Machine-learning estimates for possibly hypothetical materials (not first-principles results).

largely disordered Ni<sub>3</sub>W–amorphous HfO<sub>2</sub> interface, with 4.5 O/nm² at the interface | ML-r²SCAN (remark: a learned potential made the glass) | unrelaxed work of separation 3.0 J m⁻²